Estimates for ideal, clean interfaces

ML-r2SCAN+rVV10 predicts that P6/mmm BaAg5(0001) on Fd-3m Fe3O4(111) has a work of separation of 2.02 J/m².

ML-r2SCAN+rVV10 gives Fm-3m PrH2(111) on Fm-3m LiH(100) (remark: this method failed a lab check: work of separation) a work of separation of 0.41 J/m².

ML-r2SCAN+rVV10 predicts that platinum(100)/ZrRu(110) has a work of separation of 5.6 J/m².

ML-r2SCAN+rVV10 predicts that copper(111)/MgAl2Se4(0001) (remark: this method failed a lab check: work of separation) has a work of separation of 0.5 J/m².

ML-r2SCAN+rVV10 gives magnesium diboride (0001)/lanthanum oxysulfide (0001) (remark: this method failed a lab check: work of separation) a work of separation of 1.39 J/m².

ML-r2SCAN+rVV10 predicts that C2/m NbSb2(10-1) on Pm-3m FeRh(110) has a work of separation of 2.21 J/m².

ML-r2SCAN+rVV10 gives Ba2Nb5O9(001)/gold(110) a work of separation of 1.61 J/m².

ML-r2SCAN+rVV10 gives Ti5Al2C3(0001)/beryllium fluoride (10-10) (remark: this method failed a lab check: work of separation) a work of separation of 1.71 J/m².

ML-r2SCAN+rVV10 predicts that indium sulfide (001)/lanthanum stannate (100) has a work of separation of 0.86 J/m².

ML-r2SCAN+rVV10 gives Mg3Nb6O11(01-12)/SnF3(100) a work of separation of 2.15 J/m².

ML-r2SCAN+rVV10 predicts that a film of lithium(110) on lanthanum scandate (010) (orthorhombic perovskite structure) (remark: this method failed a lab check: a work of adhesion's change between two substrates) has a work of separation of 1.91 J/m².

ML-r2SCAN+rVV10 gives Hf3Si2(100)/tungsten disilicide (001) a work of separation of 3.74 J/m².

ML-r2SCAN+rVV10 gives ceria(110)/calcium titanate (100) a work of separation of 1.21 J/m².

ML-r2SCAN+rVV10 predicts that MgSe2(110)/yttrium platinum antimonide (110) has a work of separation of 1.65 J/m².

ML-r2SCAN+rVV10 predicts that Y2BiO2(101)/Hf5Te4(100) has a work of separation of 1.17 J/m².

ML-r2SCAN+rVV10 gives I4/mcm Fe2B(001) on C2/m Ta2Te3(20-1) a work of separation of 1.27 J/m².

ML-r2SCAN+rVV10 gives molybdenum mononitride (11-20)/silver sulfate (001) (remark: this method failed a lab check: work of separation) a work of separation of 1.87 J/m².

ML-r2SCAN+rVV10 predicts that RbLaO2(0001)/cadmium chloride (0001) has a work of separation of 0.2 J/m².

ML-r2SCAN+rVV10 predicts that cubic tantalum nitride (100)/TiAlN2(001) [rock salt (100)] has a work of separation of 1.78 J/m².

ML-r2SCAN+rVV10 gives barium peroxide (001)/zinc oxide (10-10) a work of separation of 0.76 J/m².

ML-r2SCAN+rVV10 gives Pd4Se(001)/strontium pyroborate (001) (remark: this method failed a lab check: work of separation) a work of separation of 1.1 J/m².

ML-r2SCAN+rVV10 predicts that Pm-3m YMg(110) on P63/mmc Mg(0001) has a work of separation of 1.63 J/m².

ML-r2SCAN+rVV10 predicts that K(110) on SrF2(110) (fluorite structure) (remark: this method failed a lab check: a work of adhesion's change between two substrates) has a work of separation of 0.32 J/m².

ML-r2SCAN+rVV10 predicts that VTc(110)/Y5Si3(0001) has a work of separation of 3.34 J/m².

ML-r2SCAN+rVV10 gives BaAg5(10-10)/hafnium digermanide (001) a work of separation of 1.6 J/m².

ML-r2SCAN+rVV10 predicts that Pm-3m BaMoO3(110) on C2/c Nb2O5(001) (remark: this method failed a lab check: work of separation) has a work of separation of 1.6 J/m².

ML-r2SCAN+rVV10 predicts that Zr5Ge3(0001)/SrSi6N8(010) (remark: this method failed a lab check: work of separation) has a work of separation of 2.1 J/m².

ML-r2SCAN+rVV10 gives palladium silicide (11-21)/niobium pentoxide (100) (remark: this method failed a lab check: work of separation) a work of separation of 1.27 J/m².

ML-r2SCAN+rVV10 predicts that iron diselenide (101)/zinc gallium telluride (100) has a work of separation of 0.49 J/m².

ML-r2SCAN+rVV10 gives iridium(111)/palladium silicide (11-21) a work of separation of 4.3 J/m².

ML-r2SCAN+rVV10 gives Fm-3m Ir(110) on P63/mmc Ti3AlC2(0001) a work of separation of 6.31 J/m².

ML-r2SCAN+rVV10 predicts that palladium monotelluride (0001)/iridium(100) has a work of separation of 3.45 J/m².